# Machine-learning estimates

crystal; symmetry; system; method; remark; result
CsCdBr3; P63/mmc; Se on Br's site; ML-DFT-HSE06; further charges may be stable; transition level ε(+/0) measured from the VBM 1.45 eV
Al₀.₆₂₅Ga₀.₃₇₅As/Al₀.₁₈₇₅Ga₀.₈₁₂₅As interface, pseudomorphic on GaAs(001); -; -; ML-HSE06 with spin–orbit coupling; this method failed a lab check; CBO (Al₀.₁₈₇₅Ga₀.₈₁₂₅As relative to Al₀.₆₂₅Ga₀.₃₇₅As) -0.17 eV
cubic SnInRh; F-43m, No. 216; (100)-oriented surface; ML-DFT-r2SCAN; -; surface formation energy 1.15 J/m^2
ScPd on ZnTe(001); -; -; ML-DFT-r2SCAN; -; interface energy E_int 0.07 J/m^2
VRh/diamond(001) Schottky junction; -; -; ML-DFT-r2SCAN; -; interface energy E_int 3.58 J/m^2
melt-quenched amorphous Al₀.₄₉Y₀.₂₄Si₀.₂Zr₀.₀₇O₁.₁₄₉N₀.₃₂₄; -; -; ML-r²SCAN+rVV10; a learned potential made the glass; elastic modulus 133 GPa
tetragonal Zn₄CuRh₅; P4/mmm, No. 123; Cu–Rh antisite pair, charge: 0; ML-DFT-r2SCAN; -; energy required to interchange two atoms on nearby lattice sites -0.10 eV
KNiIO6; P312; at 300 K; ML-DFT-r2SCAN; -; kL (no isotope scattering) 9.5 W/mK
melt-quenched amorphous Si₀.₆₈La₀.₁₆Y₀.₁₆O₁.₀₇₉N₀.₅₀₈; -; -; ML-DFT-HSE06; a learned potential made the glass; estimated band gap including tail states 4.49 eV
(V,La)Ox-inserted amorphous SiO₂/HfO₂ (inserted cations: 75% V, 25% La); -; -; ML-DFT-r2SCAN; "a learned potential made the glass; this method failed a lab check; the HfO2 is largely crystalline"; Vth shift -0.323 V
trigonal VSc₂C₂; P-3m1, No. 164; -; ML-DFT-r2SCAN; -; heat of formation -0.57 eV per atom
monoclinic VTiS₃; P2₁/m, No. 11; (012)-oriented surface; ML-DFT-r2SCAN; -; electron work function 5.02 eV